Surrogate-model predictions

Formula & Symmetry & System & Theory & Remark & Result \\
\hline
monoclinic hafnium dioxide & - & Sc–Si defect pair (Sc_Hf–Si_Hf) & ML-estimated HSE & - & pair binding energy for neutral defects (positive if bound) 0.68 eV \\
4H-SiC & P63mc & Bi on Si's site next to Hf on Si's site & estimated HSE & - & pair binding energy for Bi_Si[1+] + Hf_Si[0] ⇌ (Bi_Si–Hf_Si)[1+] (positive if bound) -0.03 eV \\
aluminium nitride (AlN) & - & As–Sn defect pair (As_N–Sn_Al) & estimated HSE & - & pair binding energy for As_N[3+] + Sn_Al[1+] ⇌ (As_N–Sn_Al)[4+] (positive if bound) -1.23 eV \\
cubic boron monoarsenide & No. 216 & As–Sr defect pair (As_B–Sr_B) & estimated HSE & - & pair binding energy for As_B[0] + Sr_B[1-] ⇌ (As_B–Sr_B)[1-] (positive if bound) 0.14 eV \\
gallium monoarsenide (GaAs) & - & vacancy-mediated C diffusion on the As sublattice, q=-1 & estimated r²SCAN & - & migration barrier 2.47 eV \\
bixbyite In2O3 & Ia-3 & Ca on In's site next to Zn on In's site & ML-predicted HSE & - & pair binding energy for Ca_In[0] + Zn_In[0] ⇌ (Ca_In–Zn_In)[0] (positive if bound) 1.09 eV \\
SnO2 & P42/mnm & Fe migration by the vacancy mechanism, rutile, on Sn's site, paired with a vacancy of Sn, charge 0 & surrogate HSE & - & migration barrier 3.52 eV \\
elemental silicon (Si) & - & vacancy–C defect pair (V_Si–C_i) & surrogate HSE & - & pair binding energy for V_Si[0] + C_i[1+] ⇌ (V_Si–C_i)[1+] (positive if bound) 3.17 eV \\
theta-aluminium oxide & - & B–Si defect pair (B_Al–Si_Al) & ML-estimated HSE & shallow levels aren't counted & double donor level (2+/1+) above E_v 0.11 eV \\
germanium (Ge) & - & Bi–Li defect pair (Bi_Ge–Li_i) & estimated HSE & shallow levels aren't counted & transition level (2+/0) above E_v 0.58 eV \\
monoclinic zirconium oxide & - & Sb_i diffusion, q=+1 & ML-r²SCAN & - & migration barrier 2.21 eV \\
ordered Hf0.5Zr0.5O2 & No. 7 & W–Li defect pair (W_Hf–Li_i), an ordered alloy & surrogate HSE & - & pair binding energy for W_Hf[3-] + Li_i[0] ⇌ (W_Hf–Li_i)[3-] (positive if bound) 1.17 eV \\
α-quartz germanium oxide & No. 152 & defect pair of Zr at the Ge position and vanadium in an interstitial position & ML-HSE & - & pair binding energy for neutral defects (positive if bound) 0.54 eV \\
β-trisilicon tetranitride & - & P–Re defect pair (P_N–Re_Si) & surrogate HSE & shallow levels aren't counted & double donor level (2+/1+) below E_c 4.7 eV \\
orthorhombic yttrium(III) fluoride & - & vacancy-mediated S diffusion on the F sublattice, q=0 & ML-estimated r²SCAN & - & migration barrier 1.19 eV \\
beta-gallia & No. 12 & Mo–Cr defect pair (Mo_Ga–Cr_i) & ML-predicted HSE & - & pair binding energy for Fermi level at the conduction band minimum (positive if bound) 0.54 eV \\